Estimated by a model fitted to DFT

Q: What does estimated r2SCAN+rVV10 give for P4/mbm Mo3B2(100) on a C2/m CoGe(001) substrate?
A: The interface separation energy is 5.18 J/m².

Task: estimate the estimated r2SCAN+rVV10 result for P63/mmc NbSe2(0001) on a Fm-3m KCl(100) substrate (remark: this method failed a lab check: work of separation).
Answer: interface separation energy 0.26 J/m²

Task: estimate the estimated r2SCAN+rVV10 result for the Pd(001)/ThO2(110) interface (remark: this method failed a lab check: a work of adhesion's change between two substrates).
Answer: work of interfacial separation per unit area 1.47 J/m²

Q: What does estimated r2SCAN+rVV10 give for P-62m TaN(10-10) on a P-31m SrSb2O6(10-11) substrate (remark: this method failed a lab check: work of separation)?
A: The interface separation energy is 3.17 J/m².